Estimates for ideal, clean interfaces

Q: What does ML-r2SCAN+rVV10 give for Zn (0001) on top of Sn-terminated Zr2SnC (0001) (remark: this method has passed no lab check, and failed one on pairs that react)?
A: The work of separation is 1.4 J/m².

Q: What does ML-r2SCAN+rVV10 give for P63mc InN(11-20) on P63/mmc MoTe2(0001)?
A: The work of separation is 0.4 J/m².

Q: What does ML-r2SCAN+rVV10 give for P6_222 TaGe2 (10-10) on a R-3c Ni3C (01-12) substrate?
A: The work of separation is 4 J/m².

Q: What does ML-r2SCAN+rVV10 give for Fd-3m TiW (110) [bcc (110)] on a F-43m InSb (100) substrate (remark: this method failed a lab check: work of separation)?
A: The work of separation is 2.3 J/m².

Q: What does ML-r2SCAN+rVV10 give for Pm-3m TiIr3 (110) on a Cmcm HfGe2 (010) substrate?
A: The work of separation is 5.2 J/m².

Task: estimate the ML-r2SCAN+rVV10 result for Pbcn Rh2S3 (100) on a Pm-3m CsPbBr3 (100) substrate.
Answer: work of separation 0.6 J/m²

Q: What does ML-r2SCAN+rVV10 give for P4/mmm MnAl (001) on a P4_2/mmc PtS (110) substrate (remark: this method failed a lab check: work of separation)?
A: The work of separation is 3.1 J/m².

Task: estimate the ML-r2SCAN+rVV10 result for Sb(0001) on BeAl2O4(100) (olivine structure) (remark: this method failed a lab check: a work of adhesion's change between two substrates).
Answer: work of separation 0.6 J/m²

Q: What does ML-r2SCAN+rVV10 give for P-6m2 LiPd (10-10) on a P4mm PbTiO3 (100) substrate (remark: this method failed a lab check: work of separation)?
A: The work of separation is 2 J/m².

Task: estimate the ML-r2SCAN+rVV10 result for I4/mmm TiAl3 (112) on a Cm ScAl3N4 (010) [wurtzite (11-20)] substrate (remark: this method failed a lab check: work of separation).
Answer: work of separation 2.1 J/m²

Task: estimate the ML-r2SCAN+rVV10 result for Fm-3m Al (100) on a P4_2/mcm AgTaF6 (001) substrate (remark: this method failed a lab check: work of separation).
Answer: work of separation 0.9 J/m²

Q: What does ML-r2SCAN+rVV10 give for Pbcn Mo2C(101) on Fm-3m K2PtCl6(111) (remark: this method failed a lab check: work of separation)?
A: The work of separation is 1.8 J/m².

Task: estimate the ML-r2SCAN+rVV10 result for Im-3m Nb (100) on a Pnma Ni2Ge (100) substrate.
Answer: work of separation 3.8 J/m²

Q: What does ML-r2SCAN+rVV10 give for P6_222 NbSi2 (10-10) on a Fm-3m Cu (110) substrate?
A: The work of separation is 3.5 J/m².

Q: What does ML-r2SCAN+rVV10 give for Fm-3m PtSn2 (111) on a Fm-3m Al (110) substrate?
A: The work of separation is 1.5 J/m².

Task: estimate the ML-r2SCAN+rVV10 result for Pbca PdSe2 (001) on a P4/nmm BiOI (001) substrate.
Answer: work of separation 0.3 J/m²